Estimated by a model fitted to DFT

1. film of KMnF₃(100) on NiO(100): ML-estimated r2SCAN+rVV10 work of separation 2.04 J/m²
2. Cmcm Pd3Te2(021) on I4/mmm In(101): ML-estimated r2SCAN+rVV10 work of separation 1.84 J/m²
3. film of Pa(110) on MnGa(001): ML-estimated r2SCAN+rVV10 work of separation 3.76 J/m²
4. film of TiIr₃(110) on CuGaS₂(101): ML-estimated r2SCAN+rVV10 (remark: this method failed a lab check: work of separation) work of separation 2.27 J/m²
5. film of hexagonal NbN(10-12) on K₂PdCl₆(100): ML-estimated r2SCAN+rVV10 (remark: this method failed a lab check: work of separation) work of separation 2.32 J/m²
6. film of ZrNi₃(10-10) on hexagonal Co(10-10): ML-estimated r2SCAN+rVV10 work of separation 4.12 J/m²
7. film of Ta₂Te₃(20-1) on Nb₃Au(110): ML-estimated r2SCAN+rVV10 work of separation 1.72 J/m²
8. film of TiC(100) on Bi₂GeTe₄(0001): ML-estimated r2SCAN+rVV10 (remark: this method failed a lab check: work of separation) work of separation 0.42 J/m²